A fitted model's guesses for real and hypothetical materials (not calculations).

Calculations on cubic NaCl(100) on orthorhombic Ba5Sb4(100) with ML-r2SCAN+rVV10 (remark: this method failed a lab check) yield a work of separation of 0.3 J/m2. With ML-r2SCAN+rVV10, we obtain for 1T-PtTe2(0001) on hexagonal La(0001) (remark: this method failed a lab check) a work of separation of 1.9 J/m2. Calculations on cubic SrF2(111) on fcc Ag(111), lattice match 2 with ML-r2SCAN+rVV10 (remark: this method failed a lab check) yield a work of separation of 0.6 J/m2. Calculations on cubic CsBr(110) on 2H-AgAlO2(10-10) with ML-r2SCAN+rVV10 (remark: this method failed a lab check) yield a work of separation of 0.4 J/m2. With ML-r2SCAN+rVV10, we obtain for Fm-3m SrSe(100) on P2/c ScNbO4(010) (remark: this method failed a lab check) a work of separation of 0.7 J/m2. Calculations on Fm-3m YB12(100) on Fm-3m NaCl(100) with ML-r2SCAN+rVV10 (remark: this method failed a lab check) yield a work of separation of 0.5 J/m2. Calculations on cubic RbCl(110) on cubic CrN(100) with ML-r2SCAN+rVV10 (remark: this method failed a lab check) yield a work of separation of 0.4 J/m2. Calculations on Pm-3m NiAl(110) on F-43m InP(110) with ML-r2SCAN+rVV10 (remark: this method failed a lab check) yield a work of separation of 1.5 J/m2. Calculations on hexagonal Mg(0001) on trigonal ZrSe2(0001) with ML-r2SCAN+rVV10 (remark: this method failed a lab check) yield a work of separation of 0.7 J/m2. With ML-r2SCAN+rVV10, we obtain for tetragonal YSi2(101) on hexagonal AlN(11-20) (remark: this method failed a lab check) a work of separation of 1.7 J/m2. With ML-r2SCAN+rVV10, we obtain for fcc Ag(100) on tetragonal MgAs4(100) (remark: this method failed a lab check) a work of separation of 1.0 J/m2. Calculations on orthorhombic HfSi(001) on tetragonal GeO2(100), lattice match 3 with ML-r2SCAN+rVV10 (remark: this method failed a lab check) yield a work of separation of 2.1 J/m2. With ML-r2SCAN+rVV10, we obtain for cubic LaCd(110) on bcc Ta(110) (remark: this method failed a lab check) a work of separation of 2.8 J/m2. With ML-r2SCAN+rVV10, we obtain for Pnma SrY2O4(001) on F-43m InP(110) (remark: this method failed a lab check) a work of separation of 0.8 J/m2. Calculations on hexagonal TaB2(10-11) on tetragonal SnO2(100) with ML-r2SCAN+rVV10 (remark: this method failed a lab check) yield a work of separation of 2.0 J/m2. Calculations on tetragonal Ba2SnO4(001) on hexagonal AlN(0001)A with ML-r2SCAN+rVV10 (remark: this method failed a lab check) yield a work of separation of 2.1 J/m2.